Estimated by a model fitted to DFT

1. ferroelectric orthorhombic HfO2, lithium-carbon pair (Li_Hf–C_O): surrogate HSE06 (remark: shallow levels aren't counted) ε(1−/2−) − E_v 3.96 eV